non-crystalline As<sub>29</sub>Se<sub>26</sub>Te<sub>24</sub>Zn<sub>21</sub> by ML-r2SCAN+rVV10 (remark: a learned potential made the glass) -> modulus of elasticity in tension 25.3 GPa